A fitted model's guesses for possibly hypothetical materials (not calculations)

YPd3/GaAs (100) contact
functional: ML-DFT-r2SCAN
specific interface energy γi: 0.28 J m⁻²